Estimated by a model fitted to DFT

| Crystal | Method | Remark | Work of separation [J/m²] |
|---|---|---|---|
| tetragonal FePd(001)/tetragonal Cr5B3(101) | estimated r2SCAN+rVV10 | - | 5.88 |
| Re(0001) on a BaWO4(101) (scheelite type) substrate | estimated r2SCAN+rVV10 | this method failed a lab check: a work of adhesion's change between two substrates | 0.6 |
| P42/mnm Bi2MgO6(100) on Fm-3m BaS(100) | estimated r2SCAN+rVV10 | - | 1.34 |
| I4/mmm Ba2HfS4(001) on R-3c AlF3(10-14) | estimated r2SCAN+rVV10 | - | 0.46 |
| tetragonal Sn(100)/tetragonal Ti5Si4(100) | estimated r2SCAN+rVV10 | - | 2.31 |
| sulvanite-type Cu3VSe4(110)/rhombohedral LaAlO3(10-14) | estimated r2SCAN+rVV10 | - | 0.96 |
| C2/m NbSb2(10-1) on Fm-3m LuN(100) | estimated r2SCAN+rVV10 | this method failed a lab check: work of separation | 0.78 |
| Fm-3m Pd(110) on Cmcm ZrSi(010) | estimated r2SCAN+rVV10 | - | 3.68 |
| P21/c Co2Al9(001) on P63/mmc Hf(10-11) | estimated r2SCAN+rVV10 | - | 3.82 |
| orthorhombic ZrPtGe(100)/rhombohedral Ba3Nb2O8(01-12) | estimated r2SCAN+rVV10 | this method failed a lab check: work of separation | 1.62 |
| P4/mmm CuAu(001) on P42/mnm CoGa3(001) | estimated r2SCAN+rVV10 | - | 3.21 |
| P63/mmc Co(10-10) on Pnma ZrPtGe(100) | estimated r2SCAN+rVV10 | - | 3.98 |
| fcc Ag(110)/cubic ScNiBi(100) | estimated r2SCAN+rVV10 | this method failed a lab check: work of separation | 1.75 |
| Fd-3m ZrMo2(100) on Pna21 MgGeN2(010) | estimated r2SCAN+rVV10 | this method failed a lab check: work of separation | 3.32 |
| CrB-type NiB(010)/cubic Si(111) | estimated r2SCAN+rVV10 | this method failed a lab check: work of separation | 2.52 |
| orthorhombic YSi(010)/hexagonal SrPd5(10-10) | estimated r2SCAN+rVV10 | - | 3.71 |
| Pnma PdSi(011) on P212121 BaSiO3(001) | estimated r2SCAN+rVV10 | this method failed a lab check: work of separation | 1.26 |
| orthorhombic SiSe2(010)/cubic CaS(100) | estimated r2SCAN+rVV10 | - | 0.24 |
| hexagonal MgB2(10-11)/rock-salt KI(110) | estimated r2SCAN+rVV10 | this method failed a lab check: work of separation | 0.35 |
| P21212 Pd7Se4(010) on Pnma IrGe(001) | estimated r2SCAN+rVV10 | - | 2.54 |
| P4/mbm Mo3B2(100) on F-43m LuNiSb(110) | estimated r2SCAN+rVV10 | this method failed a lab check: work of separation | 3.37 |
| Os(0001) on a MoB(110) (α-MoB type) substrate | estimated r2SCAN+rVV10 | this method has passed no lab check, and failed one on pairs that react | 4.72 |
| tetragonal YSi2(103)/orthorhombic P(010) | estimated r2SCAN+rVV10 | this method failed a lab check: work of separation | 0.46 |
| P-31c Ti3O(0001) on Pm-3m HoRh(100) | estimated r2SCAN+rVV10 | - | 4.61 |
| cubic ScPt(110)/fcc Ni(111) | estimated r2SCAN+rVV10 | - | 3.63 |
| orthorhombic Pd7Se4(100)/trigonal BaSb2O6(10-12) | estimated r2SCAN+rVV10 | this method failed a lab check: work of separation | 1 |
| F-43m InSb(110) on Pn-3m SiC2N4(100) | estimated r2SCAN+rVV10 | - | 1.16 |
| fcc Cu(110)/M'-GdTaO4(11-1) | estimated r2SCAN+rVV10 | this method failed a lab check: work of separation | 0.94 |
| hexagonal Nb2GaC(0001)/cubic Rb2Te(111) | estimated r2SCAN+rVV10 | this method failed a lab check: work of separation | 1.15 |
| monoclinic TaON(111)/tetragonal BaTiO3(100) | estimated r2SCAN+rVV10 | - | 1.35 |
| bcc Li(100)/cubic ZrMo2(100) | estimated r2SCAN+rVV10 | - | 2.21 |
| monoclinic TaS3(10-2)/orthorhombic SrSn(010) | estimated r2SCAN+rVV10 | - | 0.76 |